Machine-learning estimates, not calculations

| crystal | method | remark | interfacial work of separation [J/m²] |
|---|---|---|---|
| P4/mmm FePt(101) on I4/mcm Co2B(110) | estimated r2SCAN+rVV10 | - | 3.7 |
| cubic KCl(110) covered by tetragonal CuAlS2(110) | estimated r2SCAN+rVV10 | - | 0.46 |
| trigonal Ta2C(10-10) covered by orthorhombic BaPd(010) | estimated r2SCAN+rVV10 | - | 1.98 |
| FeB-structured HfSi(210)/Ru(0001) interface | estimated r2SCAN+rVV10 | this method has passed no lab check, and failed one on pairs that react | 4.24 |
| cubic Li2S(111) covered by C15 HfMo2(111) | estimated r2SCAN+rVV10 | this method failed a lab check: work of separation | 1.28 |
| perovskite CaSnO3(010) covered by rhombohedral Ni3S2(10-11) | estimated r2SCAN+rVV10 | this method failed a lab check: work of separation | 1.42 |
| rutile RuO2(110) covered by pyrite-type PdSb2(100) | estimated r2SCAN+rVV10 | - | 1.59 |
| tetragonal Ba2PbO4(001) covered by MAX-phase Ti2AlN(0001) | estimated r2SCAN+rVV10 | this method failed a lab check: work of separation | 4.37 |
| cubic CoAl(111) covered by trigonal TiSe2(0001) | estimated r2SCAN+rVV10 | - | 1.87 |
| tetragonal AuI(001) covered by trirutile Bi2MgO6(100) | estimated r2SCAN+rVV10 | - | 0.3 |
| I4/m Hf5Te4(110) on Fm-3m LiI(100) | estimated r2SCAN+rVV10 | this method failed a lab check: work of separation | 0.4 |
| rhombohedral ScCl3(0001) covered by zircon-type NbBO4(100) | estimated r2SCAN+rVV10 | - | 0.24 |
| cubic ZnSe(100) covered by rhombohedral LiPb(10-11) | estimated r2SCAN+rVV10 | this method failed a lab check: work of separation | 1.11 |
| Pnma CaSc2O4(100) on I41/amd NbBO4(100) | estimated r2SCAN+rVV10 | - | 1.22 |
| tetragonal TiAl3(112) covered by CsCl-type HoHg(110) | estimated r2SCAN+rVV10 | - | 2.36 |
| Fm-3m Co(100) on I41/amd WB(112) | estimated r2SCAN+rVV10 | - | 4.82 |